A fitted model's guesses for known or invented materials:

At the ML-r2SCAN+rVV10 level, a hexagonal YGa2(11-20)/tetragonal HfSiO4(100) junction (remark: this method failed a lab check) shows a work of separation of 1.20 J/m².

According to ML-r2SCAN+rVV10, a tetragonal AgAlS2(101)/tetragonal HfO2(101) junction (remark: this method failed a lab check) has a work of separation of 1.21 J/m².

At the ML-r2SCAN+rVV10 level, a tetragonal FePd(100)/orthorhombic BaH2(100) junction (remark: this method failed a lab check) shows a work of separation of 1.93 J/m².

According to ML-r2SCAN+rVV10, Fd-3m MgCu2(111) on Fddd RuAl2(001) (remark: this method failed a lab check) has a work of separation of 3.12 J/m².

At the ML-r2SCAN+rVV10 level, a rhombohedral CaCN2(11-20)/cubic LaNi2(111) junction (remark: this method failed a lab check) shows a work of separation of 1.40 J/m².

According to ML-r2SCAN+rVV10, a cubic Pd16S7(110)/hexagonal Mg(0001) junction (remark: this method failed a lab check) has a work of separation of 2.79 J/m².

At the ML-r2SCAN+rVV10 level, a cubic C(111)/cubic Na2Se(110) junction (remark: this method failed a lab check) shows a work of separation of 1.24 J/m².

According to ML-r2SCAN+rVV10, Fm-3m LaSb(100) on I-42d CuGaS2(110) (remark: this method failed a lab check) has a work of separation of 0.64 J/m².

At the ML-r2SCAN+rVV10 level, a tetragonal Rb2CaH4(001)/hexagonal MgMoN2(10-12) junction (remark: this method failed a lab check) shows a work of separation of 0.79 J/m².

At the ML-r2SCAN+rVV10 level, a hexagonal Pm(0001)/HfO2(011) [Pbca] junction, fit 3 (remark: this method failed a lab check) shows a work of separation of 2.01 J/m².

At the ML-r2SCAN+rVV10 level, a W(110) [Im-3m]/hexagonal Pd2Si(10-10) junction (remark: this method failed a lab check) shows a work of separation of 4.32 J/m².

According to ML-r2SCAN+rVV10, a hexagonal InN(10-10)/cubic HfO2(111) junction (remark: this method failed a lab check) has a work of separation of 1.34 J/m².

At the ML-r2SCAN+rVV10 level, P63/mmc Ru(10-10) on Fdd2 Y3Ge5(001) (remark: this method failed a lab check) shows a work of separation of 4.05 J/m².

According to ML-r2SCAN+rVV10, a tetragonal CoGa3(100)/SiO2(100) [P41212] junction (remark: this method failed a lab check) has a work of separation of 2.28 J/m².

At the ML-r2SCAN+rVV10 level, a cubic TbMg(100)/rhombohedral RbYS2(10-14) junction (remark: this method failed a lab check) shows a work of separation of 0.95 J/m².

At the ML-r2SCAN+rVV10 level, a cubic Ge(100)/monoclinic Ga2O3(100) junction (remark: this method failed a lab check) shows a work of separation of 0.65 J/m².

At the ML-r2SCAN+rVV10 level, a cubic Au(110)/cubic BaO(100) junction (remark: this method failed a lab check) shows a work of separation of 1.00 J/m².

At the ML-r2SCAN+rVV10 level, a cubic TmN(100)/cubic KCl(100) junction (remark: this method failed a lab check) shows a work of separation of 0.39 J/m².

According to ML-r2SCAN+rVV10, Fm-3m Co2MnSi(110) on P-4m2 Si3Ge(112) [diamond structure (110)] (remark: this method failed a lab check) has a work of separation of 3.38 J/m².

At the ML-r2SCAN+rVV10 level, a rhombohedral NiS(10-11)/orthorhombic Au2O3(010) junction (remark: this method failed a lab check) shows a work of separation of 1.97 J/m².

According to ML-r2SCAN+rVV10, a tetragonal WSi2(101)/orthorhombic MgNb2O6(110) junction, fit 2 (remark: this method failed a lab check) has a work of separation of 1.16 J/m².

According to ML-r2SCAN+rVV10, a rhombohedral Ba3Nb2O8(0001)/trigonal InSiTe3(0001) junction (remark: this method failed a lab check) has a work of separation of 0.26 J/m².

At the ML-r2SCAN+rVV10 level, R-3m B6P(01-12) on Fm-3m CaF2(110) (remark: this method failed a lab check) shows a work of separation of 0.94 J/m².

According to ML-r2SCAN+rVV10, a cubic Na2S(110)/orthorhombic SnS(100) junction (remark: this method failed a lab check) has a work of separation of 0.46 J/m².